# Approximate values from a learned model for materials that may not exist (not simulated directly)

* ordered Ba0.5Sr0.5IrN (P-4m2, no. 115): ML-r2SCAN meta-GGA estimated E_gap with SO coupling 0.0 eV
* AgW2Te2Se4 (Pc, no. 7): ML-r2SCAN+rVV10 vibrational contribution to the free energy at 50 K 27 meV/atom
* ReTeS (F-43m): ML-r2SCAN meta-GGA dE_g/dP -6 meV/GPa
* CaGe(PO4)2(100) surface (C2/m, no. 12): ML-r2SCAN meta-GGA estimated band gap at the surface 3.4 eV
* BaIn (I4/mmm, no. 139): ML-r2SCAN meta-GGA high-frequency edge of the phonon DOS 127 cm^-1
* BaSiTeO6 (P-31c, no. 163), 300 K: ML-r2SCAN meta-GGA phonon thermal diffusivity D_ph 4 mm²/s
* Ce6Zn5Si (Cmmm, no. 65): ML-r2SCAN meta-GGA absorptive part of the interband relative permittivity at 1 eV 40
* ZnAu2F8 (P21/c, no. 14): ML-r2SCAN meta-GGA hole Fröhlich coupling constant 7
* Ag2GaScSe4 (I-4, no. 82): ML-r2SCAN meta-GGA vibrational zero-point energy 26 meV/atom
* Sc3Ti3Al2Pd4 (P3m1, no. 156): ML-r2SCAN meta-GGA theoretical density 6.0 g cm⁻³
* K2LiTlSe3 (P21/c, no. 14): ML-r2SCAN meta-GGA speed of sound (longitudinal) 2.8 km/s
* a-W82Ti14B4: ML-r2SCAN meta-GGA (remark: a learned potential made the glass) mean coordination 13